Rough figures, taken from calculations and perturbed at random

With approximate HSE06, we obtain for Ca_i diffusion in Ga2O3 [C2/m] (β-phase, q=+2) a migration barrier (along [0 1 0]) of 0.45 eV.